Values estimated by a neural network for materials that may not exist (not calculations).

We ran ML-r²SCAN+rVV10 on Th₂ZrSe₄Te₂ [R3m] and found that its formation energy per atom is -1.61 eV/atom.

We ran ML-r²SCAN on V₄TiN [P4/nmm] and found that its formation energy per atom is -0.61 eV/atom.